{"formula": "monoclinic Mn2PdPt8", "sg": "C2/m", "xc": "ML-r2SCAN", "spin polarisation of current [%]": 10}
{"formula": "tetragonal Mn2CoAl", "sg": "P4mm", "xc": "ML-r2SCAN", "spin polarisation of current [%]": 40}
{"formula": "La2Ta6Al22Ru3W", "sg": "P21/m", "xc": "ML-r2SCAN", "spin polarisation of current [%]": 1}
{"formula": "Zn3ZrRu2O9", "sg": "P63/mmc", "xc": "ML-r2SCAN", "spin polarisation of current [%]": -98}
{"formula": "cubic Co2CuSn", "sg": "Fm-3m", "xc": "ML-r2SCAN", "spin polarisation of current [%]": 35}
{"formula": "triclinic YFeAu4", "sg": "P-1", "xc": "ML-r2SCAN", "spin polarisation of current [%]": 33}
{"formula": "triclinic Y3Ir8B6", "sg": "P-1", "xc": "ML-r2SCAN", "spin polarisation of current [%]": 8}
{"formula": "cubic NiRh7", "sg": "Fm-3m", "xc": "ML-r2SCAN", "spin polarisation of current [%]": -13}